None of the values below was calculated or measured; each is a machine-learned estimate of what the named method would yield. Some random noise has been added.

Note on interstitial H at the buried interface of VSi2-covered Si(110) (remark: an idealized interface): dopant segregation energy (positive if the dopant prefers the semiconductor interior to every interface site) with ML-predicted r2SCAN is -0.83 eV.
For Pt2Ge (Fe2P type) on Ge(111) with Zr at an interstitial site at the interface (remark: an idealized interface), the dopant segregation energy (positive if the dopant prefers the semiconductor interior to every interface site) at the ML-predicted r2SCAN level of theory is -3.89 eV.
At the ML-predicted r2SCAN level, the interface segregation energy (lowest-energy interface site minus semiconductor bulk site) for Sn on the Si sublattice at the boundary between Si(001) and a film of amorphous Ta0.9Nb0.1O2.5 (remark: an idealized interface; a learned potential made the glass) is -0.4 eV.
For reference, the ML-predicted r2SCAN dopant segregation energy (best interface site relative to the semiconductor interior, negative if the interface is preferred) for the YH2/Si(001) heterointerface hosting Se on a host lattice site (remark: an idealized interface) is -3.1 eV.
Question: For Pt at an interstitial site where amorphous SiO2 meets Si(001) (remark: an idealized interface; a learned potential made the glass), what is the solute segregation energy (energy with the dopant at its preferred interface site less that with it in the semiconductor) in ML-predicted r2SCAN? Answer: -0.91 eV.
With ML-predicted r2SCAN, the minimum segregation energy (interface minus semiconductor interior, at the most favourable site) for Te occupying one Ge site located at the Ge(110)/HfSi boundary (remark: an idealized interface) is -2.51 eV.
Here the dopant segregation energy for Sn at a site normally held by Ge at the Fe/Ge(110) interface (remark: an idealized interface) is given by ML-predicted r2SCAN as -0.41 eV.
This section concerns one Zn atom in an interstitial position at the junction of amorphous La0.8Si0.2O1.6 and Si(001) (remark: an idealized interface; a learned potential made the glass), whose best-site segregation energy in ML-predicted r2SCAN is about -0.6 eV.
For the bulk-to-interface transfer energy (dopant energy at the best interface site minus that in the semiconductor) of a single Cr interstitial at the interface of Si(110) with an overlayer of EuSi2 (remark: an idealized interface), ML-predicted r2SCAN yields -2.9 eV.
[ML-predicted r2SCAN] The segregation energy per dopant atom for the As_Si substitutional defect at the Si(001) face beneath a layer of amorphous Zr0.9Y0.1O1.95 (remark: an idealized interface; a learned potential made the glass) is about -0.4 eV.
According to ML-predicted r2SCAN, the dopant segregation energy (positive if the dopant prefers the semiconductor interior to every interface site) for an interface between Mg2La and Si(111) containing the B_i defect (remark: an idealized interface) equals -4.0 eV.
ML-predicted r2SCAN puts the dopant segregation energy (best interface site relative to the semiconductor interior, negative if the interface is preferred) for the Tl/SiGe(001) interface with one Zn atom in place of a host Si atom (remark: an idealized interface) at -0.9 eV.
The predicted solute segregation energy (energy with the dopant at its preferred interface site less that with it in the semiconductor) for one Mg atom in place of a host Si atom at the interface between Pd2Si (Fe2P type) and SiGe(110) (remark: an idealized interface), using ML-predicted r2SCAN, is about -2.34 eV.
For one C atom in an interstitial position at the boundary between Si(001) and a film of Ni3Ge (remark: an idealized interface), we find the ML-predicted r2SCAN segregation energy (final minus initial energy as the dopant leaves the semiconductor interior for the best interface site) to be -2.50 eV.
